# Output of a DFT surrogate for real and hypothetical materials

amorphous Ga57Zn43 oxide by ML-r2SCAN+rVV10 (remark: a learned potential made the glass) -> energy of formation ΔEf -1.83 eV atom⁻¹
amorphous In43Zn34Ga13Ge10 oxide by ML-r2SCAN+rVV10 (remark: a learned potential made the glass) -> energy of formation ΔEf -1.74 eV atom⁻¹
a-Co65Ti10P21C4 by ML-DFT-r2SCAN (remark: a learned potential made the glass) -> energy of formation ΔEf -0.24 eV atom⁻¹
non-crystalline Ga37Ag22Se41 by ML-r2SCAN+rVV10 (remark: a learned potential made the glass) -> energy of formation ΔEf -0.34 eV atom⁻¹
non-crystalline Ge11B44C22H23 (density 2.661 g/cm³) by ML-r2SCAN+rVV10 (remark: a learned potential made the glass) -> energy of formation ΔEf 0.29 eV atom⁻¹
non-crystalline B59C5N29H7 (density 2.928 g/cm³) by ML-r2SCAN+rVV10 (remark: a learned potential made the glass) -> energy of formation ΔEf -0.36 eV atom⁻¹
non-crystalline 76La2O3·24Y2O3 by ML-r2SCAN+rVV10 (remark: a learned potential made the glass) -> energy of formation ΔEf -3.69 eV atom⁻¹
non-crystalline Zn25Al13C62 (density 2.510 g/cm³) by ML-r2SCAN+rVV10 (remark: a learned potential made the glass) -> energy of formation ΔEf 0.32 eV atom⁻¹
non-crystalline 85.7HfO2·14.3Y2O3 by ML-r2SCAN+rVV10 (remark: a learned potential made the glass) -> energy of formation ΔEf -3.77 eV atom⁻¹
non-crystalline Ge26Te24Se36S14 by ML-r2SCAN+rVV10 (remark: a learned potential made the glass) -> energy of formation ΔEf -0.13 eV atom⁻¹
amorphous Y82B10H8 at 2.249 g/cm³ by ML-r2SCAN+rVV10 (remark: a learned potential made the glass) -> energy of formation ΔEf -0.01 eV atom⁻¹
amorphous Te48Nb25Pb23Si4 oxide by ML-r2SCAN+rVV10 (remark: a learned potential made the glass) -> energy of formation ΔEf -1.76 eV atom⁻¹